Estimates, from a fitted model

For each compound: ML-estimated lattice constant c [ångströms]; ML-estimated θ_D [kelvin]
hexagonal AlDy3NiS7 (P6_3, No. 173) is 5.93 309
tetragonal CaKRu4Sb4 (P4/mmm, No. 123) is 11.67 233
tetragonal GdSb3 (I4/mmm, No. 139) is 11.01 192
hexagonal Sc0.39Al0.61N (P6_3mc, No. 186) is 6.73 749
hexagonal MnS4Tl6 (P6_3mc, No. 186) is 8.32 119
hexagonal Cu9Mn3P7Sc2 (P-6, No. 174) is 3.300 362
tetragonal F6K2S (P4_22_12, No. 94) is 6.31 231
trigonal C6Cs2MnS12Sn2 (P-31m, No. 162) is 10.54 181